Machine-learning estimates, not calculations

According to estimated HSE06, Li at an interstitial site with Si on the Hf sublattice as its nearest neighbour in HfO2 (Pca21) has an energy released by the reaction Si_Hf(+1) + Li_i(+1) → Si_Hf–Li_i(+2) of 0.62 eV.